Provenance: each value below was estimated by a machine-learned model emulating the named method, and none was calculated or measured. Some random noise has been added.

In the surrogate r²SCAN description of Pd(001)/ZrO2(110) (polar orthorhombic hafnia type) with carbon at a dose of 4.5e14 cm^-2 between film and substrate (remark: not checked against measurements), the relaxed separation work is 1.2 J/m^2.
Modelling CuPd(110) on Sr-terminated cubic perovskite-type SrVO3(001) with sulfur at 1/3 monolayer coverage trapped beneath the film (remark: this method has passed no lab check, and failed one on pairs that react) with surrogate r²SCAN+rVV10, one finds that the separation energy per unit area (after relaxation, impurity kept on the side that minimizes the energy) is 1.32 J/m^2.
For the relaxed work of separation of the Pd(111)/anti-CdI2-type Ta2C(01-12) boundary decorated with an amount of fluorine equivalent to 3/4 ML (remark: not checked against measurements), surrogate r²SCAN yields 0.04 J/m^2.
What does surrogate r²SCAN give for the separation energy per unit area (after relaxation, impurity kept on the side that minimizes the energy) of Ag(001)/Ga2O3(100) (β-gallia type) with 4.3 sulfur atoms per square nanometre between film and substrate (remark: not checked against measurements)? 0.06 J/m^2.
The surrogate r²SCAN+rVV10 number for the work of separation (relaxed, with the impurity staying on whichever surface gives the lower energy) of the interface between Nb(110) and B-terminated CuAl2-type Ta2B(001) containing magnesium at 13.5 atoms per nm² (remark: this method has passed no lab check, and failed one on pairs that react) is about 3.3 J/m^2.
As for Nb(110)/B-type pentoxide-type Nb2O5(111) with 7.9e14 atoms/cm² of chromium between film and substrate (remark: this method failed a lab check: a work of adhesion's change between two substrates), the work of separation (relaxed, with the impurity staying on whichever surface gives the lower energy) with surrogate r²SCAN+rVV10 comes out at about 2.32 J/m^2.
The short answer is that the surrogate r²SCAN+rVV10 work of separation (relaxed separated slabs minus the joined interface, per unit area, with the impurity on its preferred side) for In(101) bonded to aluminium diboride-type MgB2(10-11) with 11.9 fluorine atoms per square nanometre in between (remark: this method has passed no lab check, and failed one on pairs that react) is 0.3 J/m^2.
If surrogate r²SCAN is used for La(111) on Al-terminated 312 MAX-type Ti3AlC2(0001) with fluorine impurities at 6.6e14 cm⁻² between them (remark: not checked against measurements), the resulting separation energy per unit area (after relaxation, impurity kept on the side that minimizes the energy) is 1.46 J/m^2.
Checked the surrogate r²SCAN+rVV10 relaxed interfacial work of separation for the Au(001)/CrB-type VB(111) junction incorporating 3.8 atoms of boron per square nanometre (remark: this method has passed no lab check, and failed one on pairs that react) and got about 2.7 J/m^2.
In the case of Pd(111) on ZrO2(111) (baddeleyite type) with 10.1 atoms of carbon per square nanometre where the two meet (remark: this method failed a lab check: a work of adhesion's change between two substrates), the work of separation (relaxed separated slabs minus the joined interface, per unit area, with the impurity on its preferred side) from surrogate r²SCAN+rVV10 is about 0.37 J/m^2.
Based on surrogate r²SCAN, the work of adhesion (energy per area to part the interface into relaxed surfaces, leaving the impurity where the energy is lower) for an interface holding 1.4e15 atoms/cm² of fluorine between Pd(111) and Hf-terminated orthorhombic perovskite-type SrHfO3(101) (remark: not checked against measurements) is estimated at about 1.4 J/m^2.
Surrogate r²SCAN puts the interfacial work of separation for the Ag(111)/Ta-terminated TaN(10-11) (tungsten carbide type) boundary decorated with carbon at a dose of 1.1e15 cm^-2 (remark: not checked against measurements) at 1.4 J/m^2.
For the Cu3Au(111)/Al-terminated 211 MAX-type Ti2AlN(0001) stack with 4.0e14 zirconium atoms per square centimetre between the layers (remark: this method has passed no lab check, and failed one on pairs that react), surrogate r²SCAN+rVV10 gives the work of adhesion (energy per area to part the interface into relaxed surfaces, leaving the impurity where the energy is lower) as about 2.8 J/m^2.
The predicted relaxed work of separation (cost per unit area of detaching the film, with the impurity on the more favourable face) for Sb(0001) on K2NiF4-type Sr2TiO4(001) with carbon at an areal density of 4.2 nm^-2 where the two meet (remark: this method failed a lab check: a work of adhesion's change between two substrates), using surrogate r²SCAN+rVV10, is 0.6 J/m^2.
Checked the surrogate r²SCAN interfacial work of separation for rhombohedral trifluoride-type AlF3(01-12) covered first with 2.8 atoms/nm² of boron and then with TiAl(101) (remark: not checked against measurements) and got 1.0 J/m^2.
Entry for Pb(001) in contact with TaN(110) (rock salt type) across an interface containing 1.0e15 sulfur atoms per square centimetre (remark: not checked against measurements): surrogate r²SCAN relaxed work of separation = about 0.3 J/m^2.
Surrogate r²SCAN+rVV10 | rock salt-type NbC(110) covered first with 7.1 oxygen atoms per square nanometre and then with W(110) (remark: this method has passed no lab check, and failed one on pairs that react) | relaxed separation energy per unit area | 2.44 J/m^2
